A fitted model's guesses for possibly hypothetical materials (not simulated directly)

ML-HSE06 predicts that LiAgMg6O8 [Fm-3m] has a V/N of 9.58 Å³/atom. ML-r2SCANh predicts that Ag47SmO24 [P2/m] has a V/N of 16.0 Å³/atom. ML-r2SCAN+rVV10 gives Ge13H8N2OSb [C2] a V/N of 18.0 Å³/atom. ML-r2SCAN gives Hf3InGaRu3 [C2/m] a V/N of 17.5 Å³/atom.